Machine-learning estimates, not calculations

With estimated HSE06, we obtain for the S_C–Sb_C center in 3C-SiC a complex binding energy for (S_C-Sb_C) (q = +1) formed from S_C (q = +2) + Sb_C (q = +1) + 2 e⁻ (positive means attraction) of -0.6 eV. With ML-HSE06, we obtain for interstitial F next to interstitial Na in HfO2 (Pca21) a complex binding energy for (Fᵢ-Naᵢ) (q = -2) formed from Fᵢ (q = -1) + Naᵢ (q = -1) (positive means attraction) of 0.38 eV.